Estimates, from a fitted model

ML-estimated band gap [electronvolts]:
TlCdAlTe3 | 1.57
Zn(BrO3)2 | 4.87
Sr0.77La0.23FeO2.994 | 0.96
Al0.05Zn0.91P0.09Se0.95 | 2.37
Y3BTeSe9 (P63) | 1.53
K2Dy2Cl2O17 (P21/c) | 5.50
CuZn0.32Al0.68Te2 | 1.80
Sr2CaSe2Cl2 | 3.92
Pr4Rh3SbO13 | 1.63
Mn2Si0.1Ge0.9O4 | 3.93
Li3NbS4 | 3.12
Au3AlP3 | 0.95
Na2Te4Cd3 | 1.97
CeScS3 | 1.31
NaNb2InS10 | 1.78
Li0.7Sb0.3 | 0.88
Ba11Ti10O31 (I4/mmm) | 3.23
LiInI3.98Br0.02O12 | 4.26
Mn7As6H4O24 | 3.64
NaF0.75O0.25 | 6.86
Te0.03Bi2S2.97 (Pnma) | 1.23
Rb1.6Cs0.4Te (Fm-3m) | 3.05
Zn0.12Ga0.88P0.99S0.01 | 2.22
Pr15B8O25 | 2.23
CaYb8Te3O22 | 3.74
Rb2P2PdSe6 | 1.68
KY2Ag3Te5 | 1.29
KNd0.25La0.75Se2 | 2.99
Cs3Sb0.4Bi1.6Cl9 | 2.95
Na2Sr(GeSe3)2 | 2.33
SbFe2.85Zn0.15Te3 | 0.49
Zn2CO4 | 4.97